Estimates, from a fitted model

Table. ML-estimated high-frequency dielectric constant.
Ag1 F3 Ge1: 2.9
W0.85Nb0.15O3 [P6/mmm]: 5.1
Tb0.25Ho0.75ScO3: 4.1
F3 Ni1 Tl1: 3.1
FeCl0.6I2.4: 5.5
Pb1 Se11 Ta4: 14
Cs0.3K1.7Te: 3.4
As3 Ge1 Mg1 Sb1: 15
monosilane (SiH4): 2.4
MoSi0.02Sn0.98S3: 12
Cr4 Ga1 Li1 Se8: 8
selenium hexafluoride (SeF6): 1.9
Al1 Br3 N4 Zr3: 5.2
Ni1 O3 Zn2: 4.4
O3 Rb4: 3.0
Br8 Cs6 Zn1: 2.7
As2 S3 Se3 Sn1: 8.0
Yb0.69Mn0.31Se: 7.0
F6 Fe1 Mn1: 2.7
Ga0.9In0.1F3: 2.1
O9 Pr2 Se2: 3.4
Ti3N4: 13
Br1 Pd1: 7.5
YF2.75I0.25: 2.7